junction between β-In0.25Ga1.75O3 and β-AlIn0.25Ga0.75O3 grown on β-Al1.5In0.5O3(−201)
functional: an ML model of a dielectric-dependent hybrid+SOC
remark: this method failed a lab check
electron barrier from the first layer into the second: 0.65 eV

junction between NaTa0.5Sb0.5O3 and NaSbO3 grown on LaAl0.5Ga0.5O3(001)
functional: an ML model of a dielectric-dependent hybrid+SOC
remark: this method failed a lab check
electron barrier from the first layer into the second: -2.01 eV

junction between β-In0.25Ga1.75O3 and β-Al1.5Ga0.5O3 grown on β-Lu0.5Ga1.5O3(010)
functional: an ML model of a dielectric-dependent hybrid+SOC
remark: this method failed a lab check
electron barrier from the first layer into the second: 1.71 eV

β-Al1.25Ga0.75O3/β-Al1.5Ga0.5O3 on β-Al1.25In0.25Ga0.5O3(−201)
functional: an ML model of a dielectric-dependent hybrid+SOC
remark: this method failed a lab check
electron barrier from the first layer into the second: 0.19 eV

junction between BaZr0.25Ge0.75O3 and AgTaO3 grown on PbZr0.25Ge0.75O3(001)
functional: an ML model of a dielectric-dependent hybrid+SOC
remark: this method failed a lab check
electron barrier from the first layer into the second: -0.12 eV

junction between SrHfO3 and LaAl0.75Lu0.25O3 grown on SrZr0.5Sn0.5O3(001)
functional: an ML model of a dielectric-dependent hybrid+SOC
remark: this method failed a lab check
electron barrier from the first layer into the second: 0.13 eV

junction between Sr0.5Ca0.5TiO3 and PbTiO3 grown on LaGaO3(001)
functional: an ML model of a dielectric-dependent hybrid+SOC
remark: this method failed a lab check
electron barrier from the first layer into the second: -0.20 eV

junction between PbSnO3 and SrHf0.25Ti0.75O3 grown on BaSnO3(001)
functional: an ML model of a dielectric-dependent hybrid+SOC
remark: this method failed a lab check
electron barrier from the first layer into the second: 0.15 eV

junction between β-Al0.75Ga1.25O3 and β-Al0.5In0.25Ga1.25O3 grown on β-AlGaO3(001)
functional: an ML model of a dielectric-dependent hybrid+SOC
remark: this method failed a lab check
electron barrier from the first layer into the second: -0.55 eV

K0.5Na0.5TaO3/NaTaO3 on SrGeO3(001)
functional: an ML model of a dielectric-dependent hybrid+SOC
remark: this method failed a lab check
electron barrier from the first layer into the second: 0.29 eV

junction between β-AlGaO3 and β-AlIn0.5Ga0.5O3 grown on β-Al0.5In0.5GaO3(010)
functional: an ML model of a dielectric-dependent hybrid+SOC
remark: this method failed a lab check
electron barrier from the first layer into the second: -0.86 eV

CaSnO3/Sr0.5Pb0.5TiO3 on KTaO3(001)
functional: an ML model of a dielectric-dependent hybrid+SOC
remark: this method failed a lab check
electron barrier from the first layer into the second: -0.46 eV